Neural-network predictions for known or invented materials (not simulated directly):

ML-hybrid DFT (HSE06) gives V(Ni) in Ti2Ni2AlIn (I-42d, #122) (remark: further charges may be stable) a transition level above valence band (+1/0) of 0.36 eV.

ML-hybrid DFT (HSE06) gives Te(i) in CdZnTe2 (Pna2_1, #33) (remark: further charges may be stable) a transition level above valence band (+1/0) of 0.31 eV.

ML-r2SCAN with HSE06 band edges gives N(In) in InGaN2 (P-4m2, #115) (remark: further charges may be stable) a transition level above valence band (+1/0) of 1.14 eV.

ML-r2SCAN with HSE06 band edges predicts that Li(Ca) in Ca3Ag2Zn2As4 (P-3m1, #164) (remark: further charges may be stable) has a transition level above valence band (+1/0) of 0.01 eV.

ML-hybrid DFT (HSE06) predicts that Pt on Mg's site in MgZnSeS (P3m1) (remark: further charges may be stable) has a transition level above valence band (+1/0) of 0.71 eV.

ML-hybrid DFT (HSE06) gives P(Si) in carborundum (SiC) (P6_3mc, #186) (remark: further charges may be stable) a transition level above valence band (+1/0) of 2.95 eV.

ML-r2SCAN+rVV10 with HSE06 band edges predicts that Si(Sn) in SnGeTe2 (R3m, #160) (remark: further charges may be stable) has a transition level above valence band (+1/0) of 0.01 eV.

ML-hybrid DFT (HSE06) gives Si(Ga) in gallium monophosphide (GaP) (P6_3mc, #186) (remark: further charges may be stable) a transition level above valence band (+1/0) of 2.12 eV.

ML-hybrid DFT (HSE06) predicts that Sb(Te) in K2GeTe3 (C2/m, #12) (remark: further charges may be stable) has a transition level above valence band (+1/0) of 0.42 eV.

ML-r2SCAN with HSE06 band edges gives Ga vacancy in Ag2Ga2Se3S (C2) (remark: further charges may be stable) a transition level above valence band (+1/0) of 0.41 eV.

ML-hybrid DFT (HSE06) gives interstitial Fe in KFeO2 (I-42d) (remark: further charges may be stable) a transition level above valence band (+1/0) of 3.52 eV.

ML-r2SCAN with HSE06 band edges predicts that Si vacancy in Mg2SiSe4 (Pnma) (remark: further charges may be stable) has a transition level above valence band (+1/0) of 1.11 eV.

ML-r2SCAN with HSE06 band edges gives Sb(Sn) in Li2CdSnS4 (Pmn2_1, #31) (remark: further charges may be stable) a transition level above valence band (+1/0) of 2.02 eV.

ML-r2SCAN+rVV10 with HSE06 band edges gives interstitial Cd in MgCdTe2 (I-42d) (remark: further charges may be stable) a transition level above valence band (+1/0) of 1.76 eV.

ML-r2SCAN with HSE06 band edges gives Se(i) in Zn10Se7S4 (F-43m, #216) (remark: further charges may be stable) a transition level above valence band (+1/0) of 0.43 eV.

ML-r2SCAN+rVV10 with HSE06 band edges gives interstitial Sc in Sc2MgSe4 (Fd-3m) (remark: further charges may be stable) a transition level above valence band (+1/0) of 1.91 eV.

ML-r2SCAN with HSE06 band edges predicts that Rh on Zn's site in Ag2CdZn3Ga2S8 (P1) (remark: further charges may be stable) has a transition level above valence band (+1/0) of 0.81 eV.

ML-hybrid DFT (HSE06) predicts that La(i) in MgCdS2 (P3m1, #156) (remark: further charges may be stable) has a transition level above valence band (+1/0) of 2.97 eV.

ML-DD-RSH-CAM gives F on Te's site in OsTe2 (Pnnm) (remark: further charges may be stable) a transition level above valence band (+1/0) of 0.20 eV.

ML-r2SCAN with HSE06 band edges gives Nb(Si) in CdSiAsP (Cc, #9) (remark: further charges may be stable) a transition level above valence band (+1/0) of 0.61 eV.

ML-r2SCAN with HSE06 band edges gives O vacancy in Sr6ZrNb4O18 (R-3m) (remark: further charges may be stable) a transition level above valence band (+1/0) of 4.07 eV.

ML-DD-RSH-CAM predicts that V(F) in In2AlF9 (P321, #150) (remark: further charges may be stable) has a transition level above valence band (+1/0) of 8.59 eV.

ML-r2SCAN with HSE06 band edges predicts that Sn(i) in BaGa2Sn2O8 (P-1, #2) (remark: further charges may be stable) has a transition level above valence band (+1/0) of 3.67 eV.

ML-hybrid DFT (HSE06) gives Al(Mg) in Ca5MgTe6 (C2/m, #12) (remark: further charges may be stable) a transition level above valence band (+1/0) of 1.31 eV.